{"compound": "AlV4MgC2", "space_group": "Pmmm, No. 47", "method": "ML-DFT-r2SCAN", "heat of formation [eV atom⁻¹]": -0.38}
{"compound": "GaAs/InAlAs (56.25% In) heterojunction (substrate: Al0.625Ga0.375P(110))", "method": "ML-HSE06 with spin–orbit coupling", "remark": "this method failed a lab check", "valence-band offset (GaAs minus In0.5625Al0.4375As) [eV]": 0.01}